However they are worded, all statements below give machine-learned estimates of the named method's results, not calculations or measurements. Some random noise has been added.

System: CrB-type TaB(101) coated with Au(001), with 11.4 H atoms per square nanometre at the boundary (remark: not checked against measurements); functional: ML-predicted r²SCAN; relaxed work of adhesion: 1.0 J/m^2.
The ML-predicted r²SCAN functional places the interfacial work of separation for the interface between Zn(0001) and anti-CdI2-type Ta2C(01-12) containing N at a dose of 2.2e14 cm^-2 (remark: not checked against measurements) at 2.07 J/m^2.
The entry for the Co(0001)/orthorhombic perovskite-type LaScO3(100) stack with F at an areal density of 13.9 nm^-2 between the layers (remark: not checked against measurements) records the ML-predicted r²SCAN relaxed work of separation (cost per unit area of detaching the film, with the impurity on the more favourable face) as 1.16 J/m^2.
The ML-predicted r²SCAN value of the relaxed separation energy per unit area for Cr(110) in contact with HfO2(101) (tetragonal zirconia type) across an interface containing 1.4e15 H atoms per square centimetre (remark: not checked against measurements) is 0.51 J/m^2.
